Estimates, from a fitted model

# ML-estimated Debye temperature [K]; ML-estimated volume per atom [Å³ per atom]
CdCo3C: 415 11.3
Cr2MnC: 602 10.0
KLuMnTe₃S₈: 201 26
Cs₃NaIn₄: 127 40
AlBTb₂: 286 21
cobaltic chloride: 228 21
CaGa₀.₅₅Al₀.₄₅Ge: 307 22
CaMg₂P₂: 470 22
SmCoC2: 468 12.7
La₃Si₆Pd₂₀: 271 16.2
Ba2AlOsO6: 448 12.7
HoHfNb: 198 24
Re7Cl: 356 15.1
LaCo₄Sb₁₂: 305 23
BaCr₂Hg₂: 165 24
EuGeAs (space group #129): 239 25
ZnB2F8 (space group P21/c): 321 11.7
Mg₀.₈₆Ta₀.₁₄ (space group #225): 337 22
AlAu: 252 16.9
YbFe₄P₁₂: 633 13.8
LuTlCr₄: 305 16.4
AsOs₂: 330 14.8
Cs4La7Cr: 90.1 53
K₂AlAgP₂: 248 25